Surrogate-model predictions

formula  space group  case  theory  remark  ε(+3/+2) measured down from the conduction band edge [eV]
InGaZnO4  P2/m  Zr_Zn-In_i complex, an ordered alloy  surrogate HSE06  shallow levels aren't counted  0.33